Surrogate-model predictions

{"compound": "hafnon, HfSiO4", "system": "Mg substituting for Hf beside a Lu_Si substitution", "method": "surrogate HSE06", "charge-neutral pair binding energy [eV]": 1.61}
{"compound": "zinc-blende GaAs", "system": "complex of substitutional As on the Ga site and the V_As defect at nearest-neighbour separation", "method": "surrogate HSE06", "binding energy (positive if they attract) (between neutral defects) [eV]": 1.72}